Learned estimates of DFT results for real and hypothetical materials.

Q: What does ML-r2SCAN give for Li2CoLa3 (P63/mmc)?
A: The largest atomic moment is 0.41 μB.

Q: What does ML-r2SCAN give for Pt4MnCo4 (Cmmm, No. 65)?
A: The largest atomic moment is 3.77 μB.

Task: estimate the ML-r2SCAN result for PtGa3Mn4 (P-3, No. 147).
Answer: largest atomic moment 3.85 μB

Q: What does ML-r2SCAN give for V2OsC2 (I4/mmm)?
A: The largest atomic moment is 0.46 μB.